Estimated by a model fitted to DFT

estimated HSE06 gives Ag substituting for Hf as a nearest neighbour of C on the Hf sublattice in o-HfO2 (space group Pca21) a binding energy at E_F = the conduction band's bottom of -1.13 eV.